Estimates, from a fitted model

# ML-estimated second-order elastic constant C12 [GPa]; ML-estimated formation enthalpy [eV/atom]
Ga0.5Sc0.5AsO4 = 65 -2.17
TlCd0.25Ba0.75F3 = 29 -2.90
Co4Pd = 150 -0.01
ZrNbFe = 110 -0.18
zirconium monogermanide = 90 -0.92
V0.76Cr0.24 = 130 -0.04
Kr0.8Na0.2 = 4.3 -0.61
Ho0.85Pr0.15Co2B2C = 130 -0.48
HoV2.17Re9.83 = 190 -0.11
Ta0.32Mo0.68 = 180 -0.11
HRbCl2 (Fm-3m, cubic) = 11 -1.54
rubidium hexabromoplatinate = 10 -1.19
Ar0.96Pb0.04 = 2.3 -0.98
Li0.94Na0.06 = 10 0.00
Ca2.99Mg0.01Fe1.96Al0.04Ge3O12 = 90 -2.44
Pt0.62Rh0.38 = 220 0.00
Co0.1Ir0.9 = 220 0.02
Tc0.75Tb0.25 = 130 -0.11
Mo0.25Se0.75O3 = 15 -0.89
V0.62Mn0.38 = 74 -0.20